Predictions of a model fitted to DFT for real and hypothetical materials:

When Y migration by the vacancy mechanism in Y3RhPd2Sn3 (P1) (path: the easiest) is calculated with ML-r²SCAN on a learned potential's paths, the migration energy is 1.98 eV.

When the point defect Si(Zr) in Hf3 S8 Zr1 (R-3m, #166) (Δμ at the growth limit of lowest defect ΔHf) is calculated with ML-r²SCAN+rVV10 with HSE06 band edges (remark: further charges may be stable), the ΔHf (EF = E_VBM + Eg/2) is 0.80 eV.

We ran ML-r²SCAN with HSE06 band edges on the point defect Li(Be) in Be1 Se1 (F-43m, #216) (remark: further charges may be stable) and found that its acceptor level (0/−) above Ev is 0.49 eV.

We ran ML-r²SCAN+rVV10 on Mn3 Pd2 (Pmmm, #47) and found that its formation energy is -0.41 eV/atom.

We ran ML-r²SCAN+D4 on Cl1 I5 Zn2(001) (Pmma, #51) and found that its ionisation energy is 6.13 eV.

We ran ML-r²SCAN+rVV10 on melt-quenched amorphous Si0.57B0.43OxNy (N/(N+O) = 0.33) (remark: a learned potential made the glass) and found that its modulus of elasticity is 85 GPa.

We ran ML-r²SCAN on the point defect Vac(N)[0] in C7H13CoN6 (P21/m, #11) (N-rich) and found that its E_f is 2.22 eV.

When Ba vacancy (Vac(Ba)) diffusion in Ba3 O6 Ru1 Sr1 (P-1, #2) (ion charge: 2, path: the easiest) is calculated with ML-r²SCAN on a learned potential's paths, the migration energy is 1.29 eV.

We ran ML-r²SCAN with HSE06 band edges on the point defect La(Ta) in La1 O4 Ta1 (I41/a, #88) (Δμ at the growth limit of lowest defect ΔHf) (remark: further charges may be stable) and found that its ΔHf (EF = E_VBM + Eg/2) is 0.20 eV.

We ran ML-r²SCAN on As1 O2 Tl1 Y1 (P-3m1, #164) and found that its formation energy is -2.04 eV/atom.

We ran ML-r²SCAN+rVV10 with HSE06 band edges on a TaC(100) contact to single-layer MoSi2N4 (remark: this method failed a lab check) and found that its n-type Schottky barrier height is 0.01 eV.

When the point defect Ca(Y) in Bi1 O3 Y3 (C2/m, #12) (Δμ at the growth limit of lowest defect ΔHf) is calculated with ML-r²SCAN with HSE06 band edges (remark: further charges may be stable), the ΔHf (EF = E_VBM + Eg/2) is -0.51 eV.

When Cr1 S3 Y1 (R3c, #161) is calculated with ML-r²SCAN, the static relative permittivity is 19.3.

When a dilute Hf solute in Ir (Fm-3m, #225) is calculated with ML-r²SCAN, the impurity solution energy relative to its pure element is -2.50 eV.

We ran ML-HSE06 on C1 N2 Sr1 (P63/mmc, #194) and found that its estimated bandgap energy is 4.31 eV.

When melt-quenched amorphous Sr0.61Si0.3Ti0.09O1.39 is calculated with ML-r²SCAN (remark: a learned potential made the glass), the formation energy is -3.21 eV/atom.

We ran ML-r²SCAN on Cd1 Cu2 Se3 Si1 Te1 (Cm, #8) and found that its static relative permittivity is 11.5.

When Rb on Te's site in ScSiTe3 (P-31m) (in the growth that favours it most) is calculated with ML-r²SCAN+rVV10 with HSE06 band edges (remark: further charges may be stable), the ΔHf (EF = E_VBM + Eg/2) is 2.86 eV.

We ran ML-r²SCAN on Au1 Ni2 S4 (P-1, #2) and found that its ħω_p is 2.05 eV.

We ran ML-r²SCAN on the PdSn3/Si(001) interface and found that its γ_int is 0.69 J/m².

When Al3 Br1 Ge3 Li4 O12 (P-43n, #218) is calculated with ML-r²SCAN (remark: without LO-TO splitting), the highest-frequency Γ mode without LO–TO splitting is 919 cm-1.

When melt-quenched amorphous Si0.48La0.41Y0.11O1.74 is calculated with ML-r²SCAN+rVV10 (remark: a learned potential made the glass), the density is 4.59 g/cm³.

When LaScNi2Sn2 (Cmmm) is calculated with ML-r²SCAN+rVV10, the bulk modulus B0 is 96 GPa.

We ran ML-r²SCAN+rVV10 on CuPd(110) on KBr(110) (rock salt structure) (remark: this method failed a lab check) and found that its interfacial cleavage energy is 0.61 J/m².

We ran ML-r²SCAN+rVV10 on Bi2 Sr2 Te5(0001) (P-3m1, #164) and found that its ionisation energy is 5.87 eV.

When Ge7 O20 Ti3 (Cmmm, #65) is calculated with ML-r²SCAN, the optical permittivity ε_opt is 4.86.

When Ba1 Bi2 In2(110) (I4/mmm, #139) is calculated with ML-r²SCAN+rVV10, the work function φ is 3.55 eV.

We ran ML-HSE06 on the point defect Al(Ge) in Fe1 Ge3 (Im-3, #204) (remark: further charges may be stable) and found that its acceptor level (0/−) above Ev is 0.07 eV.

We ran ML-DD-RSH-CAM on the point defect Te(Cd) in Cd3 Mg1 Te4 (I-42m, #121) (remark: further charges may be stable) and found that its donor level (+/0) above Ev is 0.75 eV.

We ran ML-r²SCAN+rVV10 on amorphous As32S33Ga35 (remark: a learned potential made the glass) and found that its formation energy is -0.39 eV/atom.

We ran ML-r²SCAN+D3 on melt-quenched amorphous Se32Si10Te58 (remark: a learned potential made the glass) and found that its formation energy is 0.00 eV/atom.

When cubic BeS(110) with a rhombohedral MgB9N(0001) overlayer is calculated with ML-r²SCAN+rVV10 (remark: this method failed a lab check), the work of separation (WoS) is 1.03 J/m².